Machine-learning estimates, not calculations

At the estimated r2SCAN+rVV10 level, the Li(110) (Im-3m)/SnSb<sub>2</sub>Te<sub>4</sub>(0001) (R-3m) interface (remark: this method failed a lab check: work of separation) shows an interfacial work of separation of 1.71 J m⁻².

According to estimated r2SCAN+rVV10, the Ag<sub>2</sub>GeS<sub>3</sub>(100) (Cmc2<sub>1</sub>)/HfO<sub>2</sub>(111) (Fm-3m) interface has an interfacial work of separation of 0.36 J m⁻².

According to estimated r2SCAN+rVV10, Fm-3m Al(100) on R-3m Ba3As2O8(01-15) (remark: this method failed a lab check: work of separation) has an interfacial work of separation of 0.81 J m⁻².

At the estimated r2SCAN+rVV10 level, the Mo<sub>3</sub>Ga(111) (Pm-3n)/PbI<sub>2</sub>(0001) (P6<sub>3</sub>mc) interface (remark: this method failed a lab check: work of separation) shows an interfacial work of separation of 1.03 J m⁻².